Surrogate-model predictions

| crystal | theory | remark | work of separation [J/m²] |
|---|---|---|---|
| Pt(001)/Mg-terminated KMgF3(001) interface | estimated r2SCAN+rVV10 | this method failed a lab check: a work of adhesion's change between two substrates | 0.55 |